Values estimated by a neural network for real and hypothetical materials:

tetragonal BiOF(001) with a tetragonal PbTiO3(100) overlayer was studied in ML-r2SCAN+rVV10 (remark: this method failed a lab check), where its work per unit area to separate the interface into two free surfaces equals 1.02 J/m^2. BaAg2SiSe3S (P1) was studied in ML-HSE06, where its electronic dielectric constant equals 5.99. CrRhAu2 (P4/mmm) was studied in ML-r2SCAN, where its predicted band-gap energy equals 0.00 eV. tetragonal YPO4(100)/hexagonal WSe2(0001) was studied in ML-r2SCAN+rVV10 with HSE06 band edges, where its VBO (film − the substrate) equals -3.58 eV. O vacancy in Ca2TiO4 (P4122) was studied in ML-r2SCAN with HSE06 band edges (remark: further charges may be stable), where its trap level E_t − E_v (+1/0) equals 4.11 eV. Within ML-r2SCAN, crystalline Ta3ScN4 in contact with SiO2 (remark: a learned potential made the glass) is found to have a work per unit area to separate the interface without relaxation of 0.78 J/m^2. Si0.79W0.21OxNy glass (N/(N+O) = 0.38) was studied in ML-r2SCAN+rVV10 (remark: a learned potential made the glass), where its formation energy per atom equals -2.01 eV/atom. TiSn7O16 (Immm) was studied in ML-r2SCAN, where its incompressibility equals 211 GPa. Within ML-DD-RSH-CAM, Zr on Sc's site in BiScO4 (Cmmm) (remark: further charges may be stable) is found to have a trap level E_t − E_v (+1/0) of 2.68 eV. Within ML-r2SCAN+rVV10, Ge33Sb22Se45 glass (remark: a learned potential made the glass) is found to have a formation energy per atom of -0.08 eV/atom. Within ML-r2SCAN, AgIr in contact with HfO2 (remark: a learned potential made the glass) is found to have a work per unit area to separate the interface without relaxation of 0.73 J/m^2. Ca2Cu(BO3)2 (P21/c) was studied in ML-r2SCAN and HSE06, where its electronic dielectric constant equals 3.07.